# Output of a DFT surrogate for possibly hypothetical materials (not first-principles results)

When amorphous GeSbSe (atomic ratio Ge:Sb:Se = 21:8:71) is calculated with an ML model of a learned potential, the density is 4.20 g/cm³.
We ran an ML model of a learned potential on amorphous Si74Ta21Sc5 oxide and found that its density is 3.26 g/cm³.
We ran an ML model of a learned potential on amorphous Si16Al8.5Ti6.7Y4.3O64.5 and found that its density is 2.97 g/cm³.
When amorphous GeSiTeSe (atomic ratio Ge:Si:Te:Se = 38:12:32:18) is calculated with an ML model of a learned potential, the density is 4.69 g/cm³.
We ran an ML model of a learned potential on amorphous Si53Y47 oxynitride with 31% N and found that its density is 4.02 g/cm³.
We ran an ML model of a learned potential on amorphous GaSbTeSe (atomic ratio Ga:Sb:Te:Se = 40:17:14:29) and found that its density is 5.06 g/cm³.
We ran an ML model of a learned potential on amorphous Si18.5La17.8O63.7 and found that its density is 4.50 g/cm³.
We ran an ML model of a learned potential on amorphous Si75Y21Ti4 oxynitride with 12% N and found that its density is 2.98 g/cm³.
When amorphous GeSbSeS (atomic ratio Ge:Sb:Se:S = 6:12:68:14) is calculated with an ML model of a learned potential, the density is 4.18 g/cm³.
When amorphous Si19.8La16.2O64 is calculated with an ML model of a learned potential, the density is 4.31 g/cm³.
When amorphous GaAsTe (atomic ratio Ga:As:Te = 19:36:45) is calculated with an ML model of a learned potential, the density is 5.14 g/cm³.
We ran an ML model of a learned potential on amorphous V10Se82Te8 and found that its density is 4.27 g/cm³.